Surrogate-model predictions

β-Ga2O3, interstitial Be atom as a nearest neighbour of Be substituting for Ga; surrogate HSE06; binding energy (positive if they attract) (between neutral defects): 4.55 eV
corundum (Al2O3), Nb_Al-Be_i complex; ML-predicted HSE06 (remark: shallow levels aren't counted); E(0/-1) − E_VBM: 7.03 eV
wurtzite GaN, nearest-neighbour configuration of a single Re atom replacing Ga and the Na_Ga substitutional defect; ML-HSE06 (remark: shallow levels aren't counted); ε(0/-1) − E_V: 2.47 eV
cubic GaAs, Al replacing a Ga atom next to Se at an As site; estimated HSE06; binding energy (positive if they attract) (Al_Ga(0) + Se_As(+1) → Al_Ga–Se_As(+1)): 0.03 eV
hafnon, HfSiO4, B at a Hf site paired with C at a Si site; estimated HSE06 (remark: shallow levels aren't counted); location of ε(0/-1) above the valence band edge: 1.8 eV
ZnS, As_S with a neighbouring V_S, q = -1, zinc-blende; ML-HSE06; migration energy: 2.63 eV
cubic Y2O3, substitutional Cl on the O sublattice next to a N atom occupying an O site; ML-estimated HSE06; binding energy (Fermi level at mid-gap): 0.42 eV
α-quartz SiO2, complex of F on the O site and an extra, interstitial O atom; ML-predicted HSE06; binding energy associated with F_O(+1) + O_i(0) → F_O–O_i(+1): 0.71 eV
cubic Sc2O3 (Ia-3), Ti substituting for Sc paired with a missing O atom; ML-estimated HSE06 (remark: shallow levels aren't counted); energy of the +3/+2 transition above the valence band top: 3.26 eV
Ge (Fd-3m), Y migration by the interstitial mechanism, diamond-cubic, charge +1; estimated r2SCAN; energy barrier for diffusion (excluding formation): 1.43 eV
bulk 2H-WSe2, Re at a site normally held by W directly beside Ta substituting for W; ML-predicted HSE06; binding energy evaluated at mid-gap: 0.37 eV
w-AlN, W replacing an Al atom paired with a Li_i interstitial; ML-predicted HSE06; binding energy evaluated at the valence band's top: -1.42 eV